Estimates, from a fitted model

ML-estimated hardness [GPa]
O0.81Si3.19 | 8.0
Tb1.85Ca3.15Ge4 | 3.86
SnTi2Si | 7.1
Ni3W | 6.3
Cu3Te20 (space group Cmmm, #65) | 1.03
Sr0.15Ca0.85Al2Ge2 | 4.49
Y0.6Al0.4H1.9 | 4.10
Ni0.4Fe0.4Cr0.16Mn0.04 | 2.20
zirconium(IV) bromide (ZrBr4) (space group C2/c, #15) | 0.73
ZrInH2 | 3.54
Ti0.82Ta0.1Al0.88Hg0.2 | 4.36
Hf3Al2 | 7.5
Ti0.89Ta0.11C | 30.4
TaGa | 7.5
Pt3Se2 | 3.35
Mn0.2Hf0.8C | 27.0